# ML estimates for real and hypothetical materials (not simulated directly)

* HfZn<sub>2</sub>/diamond(111) stack: ML-r²SCAN with HSE06 band edges (remark: this method failed a lab check) n-type SBH 4.1 eV
* amorphous gallium germanium oxide (Ga<sub>0.54</sub>Ge<sub>0.46</sub>O<sub>1.73</sub>): ML-r²SCAN+rVV10 (remark: a learned potential made the glass) E 83 GPa
* Ca3 Co1 Ga3 Ge2 in P-31m: ML-r2SCAN plasma energy 2.6 eV
* Sr2V2O7 in C2/m, Si on V's site: ML-r²SCAN with HSE06 band edges (remark: further charges may be stable) (0/1-) acceptor level above the valence band 1.7 eV
* amorphous Al<sub>2</sub>O<sub>3</sub>/crystalline NbSr interface, with 4.5 interfacial O atoms per nm²: ML-r2SCAN (remark: a learned potential made the glass) unrelaxed work of separation 2.5 J m-2
* K3Ca(AsO4)2 in C2/m: ML-r2SCAN high-frequency dielectric constant ε<sub>∞</sub> 2.9
* ordered Ca<sub>0.8</sub>Sr<sub>0.2</sub>H<sub>2</sub> in R-3m: ML-r2SCAN valence-band hole effective mass 0.5 m₀
* actinium oxide in P-3m1, V<sub>O</sub> center: ML-r²SCAN+rVV10 with HSE06 band edges (remark: further charges may be stable) (0/1-) acceptor level above the valence band 4.7 eV
* Sr2PdSe3 in Fmmm: ML-r²SCAN+rVV10 predicted bandgap 0.1 eV
* amorphous HfO<sub>2</sub>/Pd<sub>3</sub>Tc interface: ML-r2SCAN (remark: a learned potential made the glass) unrelaxed work of separation 1.4 J m-2
* ordered Ta<sub>3.5</sub>Nb<sub>3.5</sub>Si<sub>3</sub>W<sub>3</sub> in Pmm2: ML-PBEsol bulk modulus B<sub>0</sub> 238 GPa
* monoclinic MoO<sub>2</sub>(10-1) on In<sub>2</sub>Ge<sub>2</sub>O<sub>7</sub>(110): ML-r²SCAN+rVV10 with HSE06 band edges (remark: this method failed a lab check) n-type SBH 0.3 eV
* Mg4Hg2Te2SeS12 in Fdd2: ML-r²SCAN+rVV10 mean κ<sub>lat</sub> at 300 K with no phonon–isotope scattering (r2SCAN phonon BTE) 0.8 W m⁻¹ K⁻¹
* Ga9 Sc2 Zn1 in P4/mmm: ML-r2SCAN bulk modulus B<sub>0</sub> 78 GPa
* a-SiO<sub>2</sub>/a-HfO<sub>2</sub> heterostructure with a ternary oxide interlayer of 50 cation% P and 50 cation% La at a cation sheet density of 3.6×10¹⁴ cm⁻²: ML-r2SCAN (remark: a learned potential made the glass; this method failed a lab check; the HfO2 is largely crystalline) threshold-voltage change (ΔV<sub>TH</sub>) -0.49 V
* Ge1 N2 Zn2 in Pm: ML-r2SCAN bulk modulus B<sub>0</sub> 114 GPa
* ordered NiSe<sub>0.5</sub>S<sub>0.5</sub> in I-42d: ML-HSE06 predicted bandgap 0.0 eV
* Ag2 Ca1 Si1 Te4 in I-42m: ML-r²SCAN+rVV10 electron effective mass m* 0.4 m₀
* cubic silver phosphate, Ag vacancy (V<sub>Ag</sub>) diffusion, ion charge: 1, path: the easiest: ML-HSE06 on a learned potential's paths diffusion energy barrier 0.0 eV
* Ba3Nb2O8 in C2/m: ML-HSE06 predicted bandgap 5.9 eV
* TiAl(101) on NbO<sub>2</sub>(101): ML-r²SCAN+rVV10 with HSE06 band edges (remark: this method failed a lab check) n-type SBH 0.4 eV
* La<sub>2</sub>Se<sub>5</sub> bilayer: ML-r²SCAN+rVV10 (remark: this method failed a lab check) separation energy per unit area 0.37 J m-2
* Bi4TiSe2S6 in R3m: ML-r²SCAN+rVV10 heat of formation -0.6 eV/atom
* Ni1 Sn6 Zn2 in P-3m1, (0001) surface: ML-RPBE ΔE<sub>ads</sub>(CH<sub>3</sub>) at the RPBE level 1.1 eV
* film of Ta<sub>2</sub>O<sub>5</sub>(100) on SiGe(110): ML-r²SCAN+rVV10 (remark: this method failed a lab check) work of separation per unit area 1.0 J m-2
* Rh2 S4 Y1 in Fd-3m, (211) surface: ML-r2SCAN surface energy per unit area 0.8 J m-2
* Ge5 Ni4 Rh2 Zr1 in I4/mmm: ML-r2SCAN predicted bandgap 0.0 eV
* O8 Rb3 Sn1 Tl3 in R-3m, (01-15) surface: ML-r2SCAN surface energy per unit area 0.5 J m-2
* Sc2 Sn1 Te4 in C2/m: ML-r2SCAN mean κ<sub>lat</sub> at 300 K with no phonon–isotope scattering (r2SCAN phonon BTE) 1.2 W m⁻¹ K⁻¹
* RaCoF6 in C2/m: ML-r²SCAN+U heat of formation -2.8 eV/atom
* Bi1 Co1 Te1 in Pmn2<sub>1</sub>: ML-r2SCAN predicted bandgap 0.0 eV
* amorphous Zr73Lu15La7Hf5 oxide: ML-r²SCAN+rVV10 (remark: a learned potential made the glass) E<sub>form</sub> -3.7 eV/atom